Estimates, from a fitted model

Columns: ML-estimated coefficient of linear thermal expansion [10⁻⁶ K⁻¹]; ML-estimated volume per atom [Å³]; ML-estimated formation enthalpy [eV atom⁻¹]; ML-estimated thermal conductivity κ [W/(cm K)]
Ca5P3O11.86F1.14H0.025 (P63/m) is 13 12.4 -3.35 0.020
Sr0.9Ca0.1H2O2 is 15 11.7 -2.01 0.048
Hf0.9Ge0.1NF is 8 12.2 -2.68 0.035
silver bismuth selenide AgBi3Se5 is 17 27 -0.29 0.0063
intermetallic Ti4Rh3 is 10 15.1 -0.67 0.11
calcium iron oxide Ca0.2Fe0.8O is 12 10.8 -1.83 0.040
dysprosium chromium boride DyCr2B4 is 9 10.0 -0.58 0.18
FeC5BrO5 is 15 17.9 -0.70 0.041
Ca0.03Sr0.97LaTiFeO6 (Pnma) is 10 12.2 -3.11 0.026
calcium zirconium chloride CaZrCl6 is 22 29 -2.34 0.016
intermetallic Ta0.81Zr0.19 (Im-3m) is 6.7 19.0 -0.04 0.29
titanium nickel oxide Ti2NiO5 is 9 10.8 -2.77 0.039
MnBrSb is 21 27 -0.61 0.017
Mn2Al4Si5S18 is 7.8 22 -1.07 0.022
Cl0.96F0.04 is 46 28 -0.15 0.011
intermetallic Nb0.22Pt0.78 is 9 15.3 -0.54 0.27
intermetallic Li0.95Sc0.05 is 42 22 -0.01 0.53
HfC0.9024Br0.0376 is 7.6 13.0 -1.11 0.30
TiSiIrO6 is 4.7 10.6 -2.34 0.059
CrClO2 is 24 17.6 -1.50 0.030
Fe0.87Ni0.13 is 11 11.9 0.00 0.64
rubidium niobium indium oxide Rb3Nb4In3O16 is 10 16.0 -2.49 0.017
holmium chromium iridium oxide HoCrIrO6 is 6.5 12.0 -2.12 0.045
calcium bismuth aluminum oxide CaBiAlO4 is 9 14.2 -2.63 0.019